Surrogate-model predictions

Crystal  Case  Method  E_bind (neutral defects, energy released on pairing) [eV]
monoclinic hafnium(IV) oxide  pair made of an interstitial Li atom and an interstitial Li atom (Li_i–Li_i)  estimated DFT-HSE06  0.76